ML estimates for real and hypothetical materials.

According to ML-r2SCAN+U, Sr₂Nd₂Fe₄O₁₁ in P2/m (remark: 4f levels left out) has a predicted band gap of 2.1 eV.
At the ML-DFT-HSE06 level, LaHf₆SnS₂O₃ in P4mm shows a predicted band gap of 0.0 eV.